Estimates for ideal, clean interfaces

crystal	method	remark	work of separation [J/m^2]
fcc Ag(110) on a monoclinic Bi2Se3O10(100) substrate	ML-estimated r2SCAN+rVV10	this method failed a lab check: work of separation	0.68
CaCu5-type ThIr5(0001) on a L12 NbRh3(100) substrate	ML-estimated r2SCAN+rVV10	-	5.72
tetragonal Bi2O2Te(112) on an A-type Nd2O3(01-11) substrate	ML-estimated r2SCAN+rVV10	-	0.93
Fm-3m NiSi2(111) on Pbam Ca2SnO4(010)	ML-estimated r2SCAN+rVV10	this method failed a lab check: work of separation	2.13
tetragonal Sm2O2Te(102) on a trigonal CaZn2P2(10-11) substrate	ML-estimated r2SCAN+rVV10	-	0.86
orthorhombic Zr2Se(100) on a cubic Ir(111) substrate	ML-estimated r2SCAN+rVV10	-	3.34
cubic SrTe(100) on a cubic KCl(110) substrate	ML-estimated r2SCAN+rVV10	-	0.33
orthorhombic ScGe(111) on a tetragonal Hf2Ge(101) substrate	ML-estimated r2SCAN+rVV10	-	2.93